Learned estimates of DFT results for possibly hypothetical materials:

## Cu2SrBaS3 (Pnma), (121) surface, from the bulk band edges
ML-DFT-r2SCAN results
ionization potential: 3.87 eV

## NbPtSi on top of Si(100)
ML-r2SCAN with HSE06 band edges results
remark: this method failed a lab check
electron barrier: 0.60 eV

## AlIn2As3 (I-4m2), Al–In exchange defect, charge: 0
ML-r2SCAN+rVV10 results
energy to exchange two nearby atoms: -0.07 eV

## hexagonal Na3P(0001) covered by trigonal SnS2(0001)
ML-r2SCAN+rVV10 results
remark: this method failed a lab check
work of separation: 0.54 J/m²

## amorphous SiO2–HfO2 dielectric stack incorporating a layer of Ca–Tc–O with cation fractions of 75% Ca and 25% Tc
ML-DFT-r2SCAN results
remark: a learned potential made the glass; this method failed a lab check; the HfO2 is largely crystalline
threshold shift: -0.674 V

## Bi3Rh on an amorphous HfSiO4 substrate
ML-DFT-r2SCAN results
remark: a learned potential made the glass; this method failed a lab check
effective work function: 4.39 eV

## Zn on ZnO(0001)
ML-r2SCAN with HSE06 band edges results
remark: this method failed a lab check
electron barrier: -0.11 eV

## cubic NaCl(100)/cubic CuI(100)
ML-r2SCAN+rVV10 with HSE06 band edges results
valence offset (film less substrate): -3.34 eV

## alpha-TaO5P
ML-DFT-r2SCAN results
static dielectric constant: 11.8

## GeCr2O8 (P-3m1), (0001) surface, from the bulk band edges
ML-DFT-HSE06 results
ionization potential: 9.84 eV

## SnCdAg2Te4 (I-42m), (001) surface
ML-r2SCAN+rVV10 results
ionization potential: 5.13 eV

## Na5Nd4CuB6O18 (Cm)
ML-DFT-r2SCAN results
static dielectric constant: 12.3